Machine-learning estimates, not calculations

germanium-I, complex formed by substitutional arsenic and interstitial vanadium by ML-HSE06 -> binding energy E_b (As_{Ge}[+1] + vanadium_{i}[+1] ⇌ (As_{Ge}-vanadium_{i})[+2], energy cost of separating the pair) -0.13 eV
zinc-blende GaP (F-43m), vacancy of P next to interstitial Na by ML-predicted HSE06 (remark: shallow levels aren't counted) -> (+2/0) level relative to the valence band maximum 0.81 eV
zircon (ZrSiO4), complex formed by nitrogen at the oxygen position and interstitial lithium by ML-estimated HSE06 -> binding energy E_b (N_{O}[-1] + Li_{i}[+1] ⇌ (N_{O}-Li_{i})[0], energy cost of separating the pair) 0.73 eV
indium gallium zinc oxide (P2/m, monoclinic), complex formed by calcium at the zinc position and tin at the indium position, an ordered alloy by surrogate HSE06 -> binding energy E_b (Fermi energy at mid-gap, energy cost of separating the pair) 0.03 eV
wurtzite beryllium monoxide (P63mc, hexagonal), complex formed by germanium at the beryllium position and silicon at the beryllium position by ML-HSE06 -> binding energy E_b (Ge_{Be}[0] + Si_{Be}[+2] ⇌ (Ge_{Be}-Si_{Be})[+2], energy cost of separating the pair) 0.12 eV
2H-MoS2 (P63/mmc), B on Mo's site next to Se on S's site by ML-HSE06 (remark: shallow levels aren't counted) -> (-1/-2) level relative to the valence band maximum 0.69 eV
zinc-blende InP (F-43m), Cu on In's site next to N on P's site by surrogate HSE06 -> binding energy E_b (Fermi energy at the valence band edge, energy cost of separating the pair) 0 eV
zirconium(IV) oxide (P21/c, monoclinic), vacancy-mediated iodine diffusion on the oxygen sublattice, monoclinic, charge state +1 by ML-predicted r2SCAN -> migration barrier 2.85 eV
Si2N2O (Cmc21), Be on Si's site next to La on Si's site by surrogate HSE06 (remark: shallow levels aren't counted) -> (+1/0) level relative to the valence band maximum 0.79 eV
rhombohedral perovskite lanthanum aluminium oxide, complex formed by germanium at the lanthanum position and sulfur at the oxygen position by ML-predicted HSE06 -> binding energy E_b (neutral pair from neutral constituents, energy cost of separating the pair) 1.03 eV
gallium(III) antimonide (F-43m, cubic), diffusion of interstitial tungsten, zinc-blende, charge state +2 by ML-estimated r2SCAN -> migration barrier 1.17 eV
α-quartz silicon(IV) oxide, complex formed by carbon at the silicon position and interstitial beryllium by ML-HSE06 -> binding energy E_b (Fermi energy at the valence band edge, energy cost of separating the pair) 0.15 eV
wurtzite gallium mononitride (P63mc, hexagonal), complex formed by interstitial fluorine and a gallium self-interstitial by ML-predicted HSE06 (remark: shallow levels aren't counted) -> (+2/0) level relative to the valence band maximum 2.57 eV
aluminum(III) oxide (C2/m, monoclinic), vacancy-mediated selenium diffusion on the oxygen sublattice, θ-phase, charge state +2 by estimated HSE06 -> migration barrier 2.65 eV
wurtzite aluminium nitride (P63mc, hexagonal), complex formed by cadmium at the aluminum position and oxygen at the nitrogen position by surrogate HSE06 -> binding energy E_b (Fermi energy at the conduction band edge, energy cost of separating the pair) 0.39 eV
CuAu-type In0.5Ga0.5As, complex formed by tellurium at the arsenic position and zinc at the indium position, an ordered alloy by surrogate HSE06 -> binding energy E_b (neutral pair from neutral constituents, energy cost of separating the pair) 1.06 eV
h-boron nitride (P63/mmc, hexagonal), complex formed by hafnium at the boron position and oxygen at the nitrogen position by ML-HSE06 -> binding energy E_b (Hf_{B}[+1] + O_{N}[+1] ⇌ (Hf_{B}-O_{N})[+2], energy cost of separating the pair) -0.26 eV
β-trisilicon tetranitride, complex formed by tin at the silicon position and interstitial iron by ML-estimated HSE06 -> binding energy E_b (neutral pair from neutral constituents, energy cost of separating the pair) 0.43 eV
cubic zinc telluride, complex formed by sodium at the zinc position and interstitial hydrogen by ML-estimated HSE06 (remark: shallow levels aren't counted) -> (0/-2) level relative to the valence band maximum 1.61 eV
ordered Hf0.5Zr0.5O2 (Pc, monoclinic), complex formed by copper at the zirconium position and a vacancy on the zirconium sublattice, an ordered alloy by ML-estimated HSE06 -> binding energy E_b (neutral pair from neutral constituents, energy cost of separating the pair) 1.23 eV
carbon (Fd-3m, cubic), diffusion of interstitial oxygen, diamond-cubic, charge state +2 by ML-r2SCAN -> migration barrier 3.97 eV
aluminium arsenide (F-43m, cubic), diffusion of interstitial sulfur, zinc-blende, charge state +2 by ML-r2SCAN -> migration barrier 1.29 eV
cubic Y2O3 (Ia-3), K on Y's site next to Sb on Y's site by ML-estimated HSE06 -> binding energy E_b (neutral pair from neutral constituents, energy cost of separating the pair) 5.42 eV
4H-carborundum, complex formed by interstitial beryllium and interstitial nickel by surrogate HSE06 -> binding energy E_b (Be_{i}[+1] + Ni_{i}[0] ⇌ (Be_{i}-Ni_{i})[+1], energy cost of separating the pair) 1.04 eV